Estimates from a network trained on simulations for materials that may not exist

Compound	Space group	System	Method	Result
W2RuB2	Immm	(211) surface	an ML model of the study of adsorption in HSE06+D4 (starting from r2SCAN's structures)	adsorption energy of CO by HSE06+D4 -2.3 eV
tetragonal Co₉TbSi₄(211)	I4/mcm	-	ML-RPBE	adsorption energy of Cl by RPBE -1.7 eV
triclinic Y₂Ge₂O₇(010)	P1̄	-	ML-RPBE	adsorption energy of N by RPBE 2.5 eV
tetragonal Fe₂BaGe₂(100)	I4/mmm	-	ML-RPBE	adsorption energy of H by RPBE -0.3 eV
tetragonal PtMnO₄(100)	I4₁md	-	an ML model of the study of adsorption in HSE06+D4 (starting from r2SCAN's structures)	adsorption energy of H by HSE06+D4 -2.5 eV
orthorhombic Co₂Ca₂SiC(031)	Immm	-	ML-r²SCAN	adsorption energy of O by r2SCAN -1.9 eV
tetragonal Pd₄Lu₅La₂(110)	I4/mmm	-	ML-RPBE	adsorption energy of H by RPBE -0.7 eV
orthorhombic Ta₃C(001)	Pnma	-	ML-BEEF-vdW, on RPBE's structures	adsorption energy of H by BEEF-vdW -1.1 eV
monoclinic Ga₃Ni₂₉Ge₄(001)	Cm	-	an ML model of the study of adsorption in HSE06 (starting from r2SCAN's structures)	adsorption energy of HCOO by HSE06 -1.4 eV
tetragonal Rh₄Co₁₅Ta(221)	P4/mmm	-	ML-r²SCAN	adsorption energy of NH3 by r2SCAN -1.2 eV
monoclinic Pt₂Pd₈Rh(111)	C2/m	-	ML-r²SCAN	adsorption energy of F by r2SCAN 0.0 eV
orthorhombic Cu₂In₂TiSiTe₆(221)	C222	-	ML-RPBE	adsorption energy of CO by RPBE -0.6 eV
tetragonal AlAgTe₂(110)	I4̄2d	-	ML-BEEF-vdW, on RPBE's structures	adsorption energy of CH3 by BEEF-vdW 1.0 eV
orthorhombic Ti₂YK₉Se₂O₁₄(010)	Pnma	-	an ML model of the study of adsorption in HSE06+D4 (starting from r2SCAN's structures)	adsorption energy of OH by HSE06+D4 1.1 eV
tetragonal AlUB(001)	I4/mmm	-	an ML model of the study of adsorption in HSE06 (starting from r2SCAN+rVV10's structures)	adsorption energy of CO by HSE06 -1.7 eV
YBa3In2	Cmmm	(110) surface	ML-RPBE	adsorption energy of H by RPBE -0.5 eV